# Learned estimates of DFT results for known or invented materials (not first-principles results)

When the interface of GaP₀.₃₁₂₅As₀.₆₈₇₅ with Ga₀.₆₂₅Al₀.₃₇₅As on a (001) GaAs₀.₄₃₇₅P₀.₅₆₂₅ substrate is calculated with ML-HSE06 + SOC (remark: this method failed a lab check), the hole barrier from the first layer into the second is 0.03 eV.
We ran ML-HSE06 + SOC on Si0.9375Sn0.0625/Ge on Si(001) (remark: this method failed a lab check) and found that its hole barrier from the first layer into the second is -0.79 eV.
We ran ML-HSE06 + SOC on Ge/Al0.125Ga0.875As on Al0.4375Ga0.5625As(001) (remark: this method failed a lab check) and found that its hole barrier from the first layer into the second is 0.66 eV.
We ran ML-HSE06 + SOC on the interface of GaSb₀.₈₁₂₅As₀.₁₈₇₅ with In₀.₆₂₅Al₀.₃₇₅As₀.₈₁₂₅P₀.₁₈₇₅ on a (001) GaAs substrate (remark: this method failed a lab check) and found that its hole barrier from the first layer into the second is 1.06 eV.
We ran ML-HSE06 + SOC on the interface of In₀.₅₆₂₅Al₀.₀₆₂₅Ga₀.₃₇₅As with Mg₀.₅Zn₀.₅Se on a (001) InP substrate (remark: this method failed a lab check) and found that its hole barrier from the first layer into the second is 1.26 eV.
We ran ML-HSE06 + SOC on the interface of In₀.₃₁₂₅Ga₀.₆₈₇₅As₀.₄₃₇₅P₀.₅₆₂₅ with Al₀.₆₈₇₅Ga₀.₃₁₂₅As₀.₆₈₇₅P₀.₃₁₂₅ on a (001) AlSb substrate (remark: this method failed a lab check) and found that its hole barrier from the first layer into the second is 0.19 eV.
When the interface of In₀.₀₆₂₅Ga₀.₉₃₇₅As₀.₁₂₅P₀.₈₇₅ with Al₀.₄₃₇₅Ga₀.₅₆₂₅As₀.₇₅P₀.₂₅ on a (001) GaP substrate is calculated with ML-HSE06 + SOC (remark: this method failed a lab check), the hole barrier from the first layer into the second is -0.16 eV.
We ran ML-HSE06 + SOC on the interface of In₀.₁₈₇₅Ga₀.₈₁₂₅As₀.₅₆₂₅P₀.₄₃₇₅ with Cd₀.₅Hg₀.₅S on a (110) Ge substrate (remark: this method failed a lab check) and found that its hole barrier from the first layer into the second is 0.61 eV.
When the interface of In₀.₅₆₂₅Al₀.₄₃₇₅As₀.₇₅Sb₀.₂₅ with AlSb₀.₁₈₇₅As₀.₈₁₂₅ on a (001) In₀.₂₅Ga₀.₇₅As substrate is calculated with ML-HSE06 + SOC (remark: this method failed a lab check), the hole barrier from the first layer into the second is 0.54 eV.
When the interface of indium arsenide with InSb₀.₁₈₇₅As₀.₈₁₂₅ on a (001) AlSb substrate is calculated with ML-HSE06 + SOC (remark: this method failed a lab check), the hole barrier from the first layer into the second is -0.14 eV.
When InAs0.5P0.5/CdS0.25Se0.625Te0.125 on GaAs(110) is calculated with ML-HSE06 + SOC (remark: this method failed a lab check), the hole barrier from the first layer into the second is 0.48 eV.
When the interface of gallium phosphide with Ga₀.₈₇₅Al₀.₁₂₅P on a (001) GaAs substrate is calculated with ML-HSE06 + SOC (remark: this method failed a lab check), the hole barrier from the first layer into the second is 0.07 eV.
We ran ML-HSE06 + SOC on the interface of germanium with AlP₀.₁₂₅As₀.₈₇₅ on a (001) AlAs substrate (remark: this method failed a lab check) and found that its hole barrier from the first layer into the second is 1.27 eV.
We ran ML-HSE06 + SOC on the interface of Sn₀.₁₂₅Ge₀.₈₇₅ with Hg₀.₂₅Zn₀.₆₂₅Cd₀.₁₂₅S₀.₅Te₀.₅ on a (001) Si₀.₉₃₇₅Sn₀.₀₆₂₅ substrate (remark: this method failed a lab check) and found that its hole barrier from the first layer into the second is 0.95 eV.
We ran ML-HSE06 + SOC on the interface of InSb₀.₁₂₅P₀.₈₇₅ with InP₀.₁₈₇₅As₀.₈₁₂₅ on a (001) GaSb substrate (remark: this method failed a lab check) and found that its hole barrier from the first layer into the second is -0.01 eV.
When Ge/Al0.8125Ga0.1875As on GaAs(001) is calculated with ML-HSE06 + SOC (remark: this method failed a lab check), the hole barrier from the first layer into the second is 1.11 eV.
We ran ML-HSE06 + SOC on the interface of GaSb₀.₃₇₅As₀.₆₂₅ with magnesium selenide on a (001) Al₀.₄₃₇₅Ga₀.₅₆₂₅As substrate (remark: this method failed a lab check) and found that its hole barrier from the first layer into the second is 2.28 eV.
When the interface of Ga₀.₇₅In₀.₂₅N with In₀.₃₇₅Al₀.₅Ga₀.₁₂₅N on a (10−10) Al₀.₁₈₇₅Ga₀.₈₁₂₅N substrate is calculated with ML-HSE06 + SOC (remark: this method failed a lab check), the hole barrier from the first layer into the second is 0.15 eV.
When the interface of gallium antimonide with GaSb₀.₈₇₅As₀.₁₂₅ on a (001) AlAs₀.₂₅Sb₀.₇₅ substrate is calculated with ML-HSE06 + SOC (remark: this method failed a lab check), the hole barrier from the first layer into the second is 0.09 eV.
We ran ML-HSE06 + SOC on the interface of Ga₀.₃₇₅Al₀.₆₂₅As with In₀.₇₅Ga₀.₂₅As₀.₈₇₅P₀.₁₂₅ on a (001) InP substrate (remark: this method failed a lab check) and found that its hole barrier from the first layer into the second is -0.17 eV.
When the interface of Ga₀.₄₃₇₅In₀.₅₆₂₅As with Al₀.₀₆₂₅Ga₀.₉₃₇₅As₀.₆₂₅Sb₀.₃₇₅ on a (001) In₀.₁₂₅Ga₀.₈₇₅As substrate is calculated with ML-HSE06 + SOC (remark: this method failed a lab check), the hole barrier from the first layer into the second is -0.29 eV.
When the interface of Ga₀.₆₂₅In₀.₃₇₅As with In₀.₆₂₅Al₀.₃₇₅As₀.₇₅P₀.₂₅ on a (001) InP substrate is calculated with ML-HSE06 + SOC (remark: this method failed a lab check), the hole barrier from the first layer into the second is 0.32 eV.
We ran ML-HSE06 + SOC on the interface of indium phosphide with GaSb₀.₄₃₇₅P₀.₅₆₂₅ on a (001) InP substrate (remark: this method failed a lab check) and found that its hole barrier from the first layer into the second is -0.71 eV.
When In0.5625Al0.1875Ga0.25As0.625P0.375/In0.5Al0.5P on AlAs0.5Sb0.5(001) is calculated with ML-HSE06 + SOC (remark: this method failed a lab check), the hole barrier from the first layer into the second is 0.33 eV.